Estimates, from a fitted model

Columns: ML-estimated melting point [K]; ML-estimated bulk modulus [GPa]; ML-estimated enthalpy of formation [eV/atom]; ML-estimated highest phonon frequency [meV]
Ti<sub>26</sub>B<sub>9</sub>Rh<sub>8</sub>: 1831 180 -0.68 73
gallium antimonide (Ga<sub>2</sub>Sb): 532 54 -0.08 24
RbBeVO4: 1344 42 -2.64 130
gadolinium boride (GdB<sub>2</sub>): 2340 150 -0.66 79
Cs<sub>2</sub>Te<sub>2</sub>O<sub>7</sub> (P2<sub>1</sub>/c, #14): 1037 38 -1.46 100
SOF2: 164 6.2 -1.56 150
Rh<sub>2</sub>Ge<sub>2</sub>O<sub>7</sub>: 1560 230 -1.45 100
calcium arsenide (Ca<sub>3</sub>As<sub>2</sub>): 1797 45 -1.28 30
PrSiGe: 1510 80 -0.68 44
CdHgS2: 1258 56 -0.48 38
PbGeSe3: 937 29 -0.41 38
YNb0.3Ta0.7O4: 2202 170 -3.55 100
Ti-Cu-Sn compound TiCu<sub>2</sub>Sn: 1334 120 -0.24 27
lutetium iron fluoride (Lu<sub>26</sub>Fe<sub>8</sub>F<sub>9</sub>): 1442 80 -1.22 34
lutetium oxide (LuO<sub>2</sub>): 2381 180 -3.35 99
YTe2: 1667 61 -1.34 21